Within ML-r2SCAN+rVV10, amorphous Ba59Al35W6 oxide (remark: a learned potential made the glass) is found to have a density of 4.98 g/cm³.
Within ML-DFT-r2SCAN, Bi on CdS(0001) is found to have an interface energy of 0.47 J/m².
a Ge<sub>0.75</sub>Si<sub>0.25</sub>/Ge<sub>0.28125</sub>Si<sub>0.71875</sub> heterostructure, strained to Si<sub>0.25</sub>Ge<sub>0.75</sub> (001) was studied in ML-HSE06 + spin-orbit coupling (remark: this method failed a lab check), where its electron barrier from the first layer into the second equals -0.47 eV.
orthorhombic Ba<sub>6</sub>Pd<sub>2</sub>Pt [Pnnm] was studied in ML-DFT-HSE06, where its predicted band gap equals 0.00 eV.
monoclinic Ca<sub>2</sub>HfO<sub>6</sub>Sn [P2<sub>1</sub>/c] was studied in ML-DFT-r2SCAN, where its electronic permittivity by r2SCAN equals 3.94.
Within ML-r2SCAN+rVV10, glassy Ge<sub>0.5</sub>In<sub>0.28</sub>Hf<sub>0.22</sub>O<sub>1.86</sub> (remark: a learned potential made the glass) is found to have a formation energy of -2.19 eV/atom.
Within ML-r2SCAN+rVV10 with HSE06 band edges, Sb<sub>2</sub>Te<sub>3</sub> (0001) (R-3m) covered by TaB<sub>2</sub> (0001) (P6/mmm) (remark: this method failed a lab check) is found to have an electron barrier of -0.25 eV.
Within ML-DFT-r2SCAN, the a-SiO<sub>2</sub>/a-HfO<sub>2</sub> heterostructure with a ternary oxide interlayer of 75 cation% P and 25 cation% Ti (remark: a learned potential made the glass; this method failed a lab check; the HfO2 is largely crystalline) is found to have a threshold shift of -0.424 V.
Within ML-r2SCAN+D3, glassy As<sub>27</sub>S<sub>19</sub>Se<sub>42</sub>Te<sub>12</sub> (remark: a learned potential made the glass) is found to have a predicted gap without tail states of 1.53 eV.
A Ni-for-Mg substitution (Ni<sub>Mg</sub>) in monoclinic Be<sub>2</sub>MgS<sub>3</sub> [Cc] was studied in ML-r2SCAN with HSE06 band edges (remark: further charges may be stable), where its transition level above valence band (0/-1) equals 2.77 eV.
BaNb<sub>4</sub>O<sub>6</sub> (001) (P4/mmm)/TiSi<sub>2</sub> (010) (Cmcm) was studied in ML-r2SCAN+rVV10 (remark: this method failed a lab check), where its work of separation equals 1.88 J/m².
Within ML-r2SCAN with HSE06 band edges, H at an interstitial site (H<sub>i</sub>) in cubic DyPtSb [F-43m] (under the most favorable growth conditions for the defect) (remark: further charges may be stable) is found to have a formation energy with Fermi level in mid gap of 1.63 eV.
Within ML-DFT-r2SCAN, a dilute Sr solute in W [Im-3m] is found to have a heat of solution from its element of 6.27 eV.
Within ML-DFT-r2SCAN, SiO2–Sc2O3–TiO2 glass (84.8 mol% SiO2, 8.7 mol% Sc2O3, 6.5 mol% TiO2) (remark: a learned potential made the glass) is found to have a predicted gap with tail states of 3.72 eV.
Pb(001) on NaCl(001) (rock salt structure) was studied in ML-r2SCAN+rVV10 with HSE06 band edges, where its electron barrier equals 2.87 eV.
Within ML-DFT-r2SCAN, tetragonal Ag<sub>2</sub>La<sub>5</sub>Sb [I4/mcm] is found to have a plasma frequency of 2.01 eV.
bilayer PbP<sub>2</sub>S<sub>4</sub> was studied in ML-r2SCAN+rVV10 (remark: this method failed a lab check), where its work of separation equals 0.252 J/m².
Within ML-DFT-r2SCAN, crystalline W3HfN4 on amorphous HfSiO4 (remark: a learned potential made the glass; this method failed a lab check) is found to have an effective work function of 4.80 eV.
Within ML-r2SCAN+rVV10 with HSE06 band edges, a film of BeF<sub>2</sub> (10-11) (P3<sub>1</sub>21) on Al<sub>2</sub>O<sub>3</sub> (01-12) (R-3c) is found to have a valence offset (film less substrate) of -2.99 eV.
hexagonal BFe<sub>2</sub>Ni<sub>6</sub> [P-62m] was studied in ML-DFT-r2SCAN, where its predicted band gap equals 0.00 eV.
Y2OSe2 [P21/c] was studied in ML-DFT-r2SCAN, where its static dielectric constant equals 17.0.
Within ML-DFT-HSE06, tetragonal Au<sub>2</sub>Cs<sub>2</sub>Ge [I-42d] is found to have a predicted band gap of 1.02 eV.
Within ML-r2SCAN+rVV10, glassy N<sub>58</sub>O<sub>10</sub>Si<sub>32</sub> (mass density 2.537 g cm⁻³) (remark: a learned potential made the glass) is found to have a formation energy of -1.12 eV/atom.
Within ML-DFT-HSE06, monoclinic Cl<sub>6</sub>K<sub>5</sub>Rb [C2/m] is found to have a predicted band gap of 6.58 eV.
Within ML-r2SCAN+rVV10, BeSe (110) (F-43m)/Ta<sub>3</sub>N<sub>5</sub> (110) (Cmcm) (remark: this method failed a lab check) is found to have a work of separation of 1.00 J/m².
Within ML-r2SCAN, quasi-harmonic to first order, triclinic O<sub>5</sub>SnTi<sub>2</sub> [P-1] is found to have a mean linear thermal expansion at 300 K by r2SCAN of 9.1 10⁻⁶/K.
the rhombohedral Cr<sub>8</sub>Mn<sub>3</sub>NiS<sub>16</sub> (11-20) surface [R3m] was studied in ML-DFT-r2SCAN, where its ionization potential equals 5.55 eV.
a Mg<sub>0.3125</sub>Hg<sub>0.6875</sub>Te/CdTe heterostructure, strained to CdTe (001) was studied in ML-HSE06 + spin-orbit coupling (remark: this method failed a lab check), where its hole barrier from the first layer into the second equals 0.17 eV.
A Br-for-Se substitution (Br<sub>Se</sub>) in monoclinic CuSe<sub>2</sub>Y [C2/m] was studied in ML-r2SCAN with HSE06 band edges (remark: further charges may be stable), where its transition level above valence band (+1/0) equals 1.93 eV.
glassy Al<sub>0.53</sub>Ga<sub>0.47</sub>O<sub>x</sub>N<sub>y</sub> (N/(N+O) = 0.3) was studied in ML-DFT-r2SCAN (remark: a learned potential made the glass), where its formation energy equals -2.16 eV/atom.
Within ML-DFT-r2SCAN, LaBi3Ge3Se9S3 [R3c] is found to have a predicted band gap of 1.65 eV.
Within ML-DFT-r2SCAN, tetragonal CuTi<sub>5</sub>Zn<sub>2</sub> [I4/mmm] is found to have a plasma frequency of 2.85 eV.